Eu₂Ge₂O₇ [Fd-3m], Euᵢ center, in the growth limit that most favours this defect by ML-r2SCAN with HSE06 band edges (remark: further charges may be stable) => formation energy (E_F = E_g/2) 3.45 eV